Estimated by a model fitted to DFT

4H-SiC, complex of substitutional vanadium on the silicon site and substitutional chromium on the silicon site; ML-HSE06; association energy (positive = bound) for neutral defects 0.3 eV
m-HfO2, complex of C in place of one Hf atom and an extra, interstitial Na atom; surrogate HSE06; binding energy (positive if they attract) (C_Hf(0) + Na_i(+1) → C_Hf–Na_i(+1)) 1.17 eV
theta-Al2O3, one Na atom in an interstitial position and an interstitial Na atom on neighbouring sites; ML-estimated HSE06; neutral complex dissociation energy 1.7 eV